These calculated values have been blurred a little, so none is exact.

Method: approximate DFT (r2SCAN); property: acceptor level (-/0) above E$_v$; structure: Al on Si's site next to Pt on Si's site in diamond cubic Si (Fd-3m); value: 0.88 eV.
System: Fe substituting for Al or Ga at the AlAs/GaAs(001) interface (1.56×10¹⁴ atoms/cm²); functional: approximate DFT (r2SCAN); segregation energy from bulk GaAs: 0.01 eV.
The formation energy of a vacancy for vanadium migration by the vacancy mechanism in Ni (Fm-3m, fcc, on Ni's site, paired with a vacancy of Ni), according to approximate DFT (r2SCAN), is about 2.1 eV.
Entry for Al on Si's site next to C on Si's site in 4H-SiC (P63mc): approximate hybrid DFT (HSE06) complex binding energy (neutral pair from neutral constituents, isolated defects minus complex) = -0.11 eV.
If approximate hybrid DFT (HSE06) is used for Mg on Ga's site next to a vacancy of Ga in beta-Ga2O3 (C2/m) (remark: Mg_Ga–v_Ga(-1) has rearranged away from the named sites; Mg_Ga–v_Ga can rearrange into a lower defect), the resulting double acceptor level (2-/-) above E$_v$ is 1.95 eV.
If approximate r2SCAN (Ansatz, on a learned potential's structure, mesh ang: 32) is used for a Σ7(123) grain boundary in Ir with S for its tight atom, the resulting per-defect segregation energy is 0.44 eV.
Method: approximate hybrid DFT (HSE06); property: complex binding energy (E$_F$ at the VBM, isolated defects minus complex); structure: a defect pair of a substitutional As impurity at the Si site and a substitutional S impurity at the O site in alpha-quartz SiO$_2$ (P3$_2$21) (remark: S_O(+2) may not be converged; the host may rearrange around S_O(+2)); value: -0.14 eV.
Turning to a defect pair of a substitutional Ge impurity at the Ga site and H at an interstitial site in beta-Ga$_2$O$_3$ (C2/m), the approximate hybrid DFT (HSE06) complex binding energy (E$_F$ at midgap, isolated defects minus complex) amounts to about -0.14 eV.
Approximate hybrid DFT (HSE06) | Sn on Ge's site next to interstitial F in zinc-blende SiGe (F-43m, an ordered alloy) (remark: Sn_Ge–F_i(0) may not be converged; Sn_Ge(0) can rearrange into a lower defect; F_i can rearrange into a lower defect) | complex binding energy (neutral pair from neutral constituents, isolated defects minus complex) | about -0.06 eV
Checked the approximate LDA (Quantum ESPRESSO, on a learned potential's structure) per-defect segregation energy for the Ru (10$\bar{1}$1) GB with a vacancy at the compressed site and got -1.73 eV.
In the case of a defect pair of a substitutional Cl impurity at the S site and a S vacancy in 2H-MoS$_2$ (P6$_3$/mmc) (remark: Cl_S–v_S(+1) has its parts in two layers), the E(d = 4.44 Å) − E(nearest pair) for q = +1 (lowest found) from approximate DFT (r2SCAN) is about 0.05 eV.
Within the approximate DFT (r2SCAN) approximation, the energy with respect to the main interfacial site when replacing Ge in the first atomic layer of germanium for substitutional Mg on Ge or Si sites at the Ge/Si(110) interface (1.59×10¹⁴ atoms/cm²) takes the value about 0.2 eV.
The metastable acceptor level (-/0) above E$_v$ obtained with approximate DFT (r2SCAN) for a defect pair of an O vacancy and H at an interstitial site in hexagonal La$_2$O$_3$ (remark: the atom fills the vacancy) is about 4.4 eV.
Here the Schottky barrier Φ$_p$ for the YPt$_3$ (110)/Gd$_2$Ti$_2$O$_7$ (110) interface (remark: this method failed a lab check: a barrier's change between two metals on one substrate; 4f levels left out) is given by approximate r2SCAN+rVV10 with HSE06 band edges as about 3.6 eV.
The predicted highest TS energy among impurity hops for V$_{O}$-mediated N$_{O}$ diffusion in zircon-type ZrSiO$_4$ (I4$_1$/amd, charge state -1) (remark: At the highest saddle the closed shell isn't the lowest electronic state), using approximate hybrid DFT (HSE06), is 4.27 eV.
System: a defect pair of a substitutional F impurity at the O site and a substitutional N impurity at the O site in theta-Al$_2$O$_3$; functional: approximate hybrid DFT (HSE06); complex binding energy (neutral pair from neutral constituents, isolated defects minus complex): about 4.52 eV.
Estimated upper bound on the 3D migration barrier for H$_{i}$ diffusion in ordered ferroelectric Hf$_{0.5}$Zr$_{0.5}$O$_2$ (Pc, charge state +1) (approximate DFT (r2SCAN)): about 1.21 eV.
Approximate r2SCAN with HSE06 band edges predicts the Schottky barrier Φ$_p$ for TiIr on AlN(000-1) (remark: this method failed its lab check) to be 3.60 eV.
